{"formula": "orthorhombic Ti₅AlSb₃", "sg": "Cmcm", "xc": "ML-r2SCAN meta-GGA", "formation energy from the elements [eV/atom]": -0.55}
{"formula": "cubic PdBi₂", "sg": "Pa3̄", "case": "migration of the Pd vacancy, path: the easiest", "xc": "ML-r²SCAN on a learned potential's paths", "E_mig [eV]": 1.31}